Provenance: each value below was estimated by a machine-learned model emulating the named method, and none was calculated or measured. Some random noise has been added.

With exchange and correlation described by estimated HSE06, the binding energy (drop in energy from two distant neutral defects to one neutral pair) for Pd occupying one Zn site as a nearest neighbour of one Cr atom in an interstitial position in wurtzite ZnO is 3.81 eV.
The pair binding energy (neutral charge states, negative if unbound) for zinc-blende InP with the Bi_In substitutional defect sitting right next to one S atom in an interstitial position, according to estimated HSE06, is 1.24 eV.
Estimated HSE06 puts the defect-pair binding energy (all species neutral, positive for attraction) for the O-on-N substitution next to the S-on-N substitution in Si3N4 (P63/m) at 2.04 eV.
Using estimated r2SCAN+rVV10, we find that the relaxed work of separation for the Ir(111)/monazite-type LaPO4(001) interface with a sheet density of 3.3e14 H atoms per cm² (remark: this method failed a lab check: a work of adhesion's change between two substrates) is 0.96 J/m².
The short answer is that the estimated HSE06 binding energy (neutral pair relative to its separate neutral parts, positive if bound) for the 1NN complex of a vacancy left by a missing O atom with the Ru interstitial in wurtzite ZnO is about 1.5 eV.
Using estimated HSE06, we find that the total binding energy (fully separated minus clustered, neutral charge states throughout) for a vacancy whose nearest neighbours include one Zn and one Sb in silicon is about 3.4 eV.
Question: For the nearest-neighbour pair of Cd on the Ge sublattice and one Ta atom in an interstitial position in SiGe (F-43m), what is the neutral-pair binding energy (positive when the pair is more stable than its separate neutral parts) in estimated HSE06? Answer: about 1.9 eV.
Q: What is the estimated r2SCAN relaxed work of adhesion for Nb(110) on Nb2O5(111) (B-type pentoxide structure) with P at a coverage of 0.92 ML between them (remark: not checked against measurements)? A: 0.15 J/m2.
For the relaxed work of separation (cost per unit area of detaching the film, with the impurity on the more favourable face) of the interface between Pt(111) and ReO3(110) (rhenium trioxide structure) containing O at an areal density of 1.9 nm^-2 (remark: not checked against measurements), estimated r2SCAN yields 0.04 J/m2.
The estimated r2SCAN result for the relaxed separation energy per unit area of a film of Ni(111) on Ta-ended TaN(0001) (tungsten carbide structure) with F at a coverage of 0.62 ML at the interface (remark: not checked against measurements) is 0.08 J/m².
In the case of ZrGe (FeB type) on Si(111) with interstitial Ag at the interface (remark: an idealized interface), the best-site segregation energy (interface minus semiconductor interior) from estimated r2SCAN is about -2.0 eV.
For a layer of Nb(110) on a substrate of HfSi2(111) (C49 structure) with 10.5 H atoms per square nanometre sandwiched between them (remark: this method has passed no lab check, and failed one on pairs that react), we find the estimated r2SCAN+rVV10 relaxed adhesion energy (work per area to split the interface, minimized over which surface keeps the impurity) to be 2.7 J/m².
The estimated r2SCAN relaxed work of adhesion for In(101) on C-ended ζ-Fe2N-type W2C(110) with 1/4 ML of O where the two meet (remark: not checked against measurements) is about 1.1 J/m2.
Q: What is the estimated HSE06 defect-pair binding energy (all species neutral, positive for attraction) for the 1NN complex of the Cr_Ge substitutional defect with the Au_Ge substitutional defect in SiGe, ordered as zinc blende (the real alloy is random)? A: 0.3 eV.
For S at an interstitial site at the interface between Zr3In and Si(001) (remark: an idealized interface), we find the estimated r2SCAN bulk-to-interface transfer energy (dopant energy at the best interface site minus that in the semiconductor) to be about -3.6 eV.
This section concerns Zn substituting for Si in the interfacial region of LaSi2/SiGe(110) (remark: an idealized interface), whose best-site segregation energy in estimated r2SCAN is -1.5 eV.
Question: For an interface between NiSi2 and Ge(110) containing Nb at an interstitial site (remark: an idealized interface), what is the solute segregation energy (energy with the dopant at its preferred interface site less that with it in the semiconductor) in estimated r2SCAN? Answer: about -3.8 eV.
